Machine-learning estimates, not calculations

P-3m1 PtTe2(0001)/Pm-3m TmTl(110) was studied in surrogate r2SCAN+rVV10, where its separation work equals 1.4 J/m2.
Within surrogate r2SCAN+rVV10, Pm-3m TmIn3(111)/P63/mmc InGaO3(0001) (remark: this method failed a lab check: work of separation) is found to have a separation work of 1.7 J/m2.
Within surrogate r2SCAN+rVV10, F-43m NiMnSb(111) on Pm-3m YPt3(110) is found to have a separation work of 4.2 J/m2.
Within surrogate r2SCAN+rVV10, Pn-3m Cu2O(111)/Pnma GeSe(100) is found to have a separation work of 0.8 J/m2.
Pm-3m TiRe(110) on Im-3 IrSb3(110) was studied in surrogate r2SCAN+rVV10 (remark: this method failed a lab check: work of separation), where its separation work equals 3.1 J/m2.
I4/mmm WSi2(001)/Pm-3m VIr3(111) was studied in surrogate r2SCAN+rVV10, where its separation work equals 4.7 J/m2.
Within surrogate r2SCAN+rVV10, P21/c Co2Al9(001)/P-4m2 InGaSb2(001) [zincblende (100)] (remark: this method failed a lab check: work of separation) is found to have a separation work of 1.8 J/m2.
Within surrogate r2SCAN+rVV10, I4/mmm In(110)/C2 Ni5Ge3(110) is found to have a separation work of 2.2 J/m2.